Estimates, from a fitted model

Columns: ML-estimated volume per atom [Å³]; ML-estimated enthalpy of formation ΔH_f [eV/atom]; ML-estimated thermal conductivity [W/m·K]; ML-estimated compression modulus [GPa]
Li0.9Pd0.1B6H6 is 9.3 -0.25 3.14 18.8
Rb2Y2Se7 is 30 -1.5 1.15 31.6
Na3GaN2 is 14.4 -0.33 4.81 59
Sm3Re2S9 is 20 -1.5 1.96 92
Ca3P6N8O6 (No. 147) is 11.3 -1.8 5.8 99
CrTe2O5 is 14.8 -1.5 2.48 46.8
VMn2SPH6O5 is 10.3 -1.4 1.70 52
Cs2MoBr5O is 34 -1.5 0.468 10.5
La2MoSe2O10 is 14.4 -2.3 1.50 69
InAs3P6O21 is 13.3 -2.1 2.30 34.8
LiVPtO4 is 11.6 -1.9 3.49 79
Tl2CoH12Se2O14 is 11.3 -1.0 0.93 25.4
Ag2TcF6 is 13.8 -1.9 0.89 40.2
CuAsF5 (No. 57) is 14.0 -1.9 0.96 17.6
Sr3Ho2O5Cl2 is 18.2 -3.4 2.20 79
KLaH2S2O9 is 12.7 -2.1 1.87 46.6